Approximate values from a learned model for materials that may not exist

crystal  symmetry  theory  modulus of elasticity in shear [GPa]
MgNi3Ga2  P4/mmm  ML-r²SCAN  52
Ac<sub>2</sub>AgAuSb<sub>2</sub>  P-6m2  ML-r²SCAN+rVV10  35
CuCdSbTe  P-42<sub>1</sub>m  ML-r²SCAN+rVV10  16
Ba<sub>2</sub>CaCu<sub>3</sub>H<sub>3</sub>N<sub>3</sub>O<sub>15</sub>  P-1  ML-r²SCAN  24